1. Zr<sub>4</sub>Ag<sub>3</sub>PdAu<sub>3</sub> (P6<sub>3</sub>/mmc, No. 194), vacancy-mediated Zr self-diffusion, path: the easiest: ML-r²SCAN on a learned potential's paths diffusion energy barrier 1.5 eV
2. Cd4Te3Se (I-42m), Te vacancy: ML-DD-RSH-CAM (remark: further charges may be stable) charge-state transition level (0/-) referenced to the VBM 1.9 eV